Machine-learning estimates, not calculations

## CoGa₃ (001)/CaTe (100) stack
estimated r2SCAN+rVV10 results
remark: this method failed a lab check: work of separation
ideal work of separation (W_sep): 1.08 J m-2

## Ca (111) coating on CeO₂ (111)
estimated r2SCAN+rVV10 results
remark: this method failed a lab check: a work of adhesion's change between two substrates
separation work: 2.59 J m-2

## Ce (111) coating on Nb₂C (011̄2)
estimated r2SCAN+rVV10 results
remark: this method has passed no lab check, and failed one on pairs that react
separation work: 2.92 J m-2

## cubic ZnS (110)/Bi₂GeTe₄ (0001) stack
estimated r2SCAN+rVV10 results
ideal work of separation (W_sep): 0.26 J m-2

## FeNi₃ (111)/Hf₂S (0001) stack
estimated r2SCAN+rVV10 results
ideal work of separation (W_sep): 4.59 J m-2

## LaS (100)/Sb₂S₃ (100) stack
estimated r2SCAN+rVV10 results
remark: this method failed a lab check: work of separation
ideal work of separation (W_sep): 1.19 J m-2

## F-43m GaSb(110) on Imma SiB3(010)
estimated r2SCAN+rVV10 results
ideal work of separation (W_sep): 1.76 J m-2

## ZrW₂ (110)/IrO₂ (100) stack
estimated r2SCAN+rVV10 results
ideal work of separation (W_sep): 5.94 J m-2